Crystal & Method & Electron barrier height [eV] \\
\hline
Pt(111) on ZnTiO3(0001) (ilmenite structure) & ML-r²SCAN+rVV10 with HSE06 band edges & 2.93 \\
Ir(001) on SiC(10−10) (4H structure) & ML-r²SCAN+rVV10 with HSE06 band edges & 1.91 \\
Os(0001) coating on Al-terminated γ-LiAlO2-type LiAlO2(101) & ML-r²SCAN+rVV10 with HSE06 band edges & 3.43 \\
Ru(0001) coating on zinc blende-type BP(110) & ML-r²SCAN+rVV10 with HSE06 band edges & 1.39 \\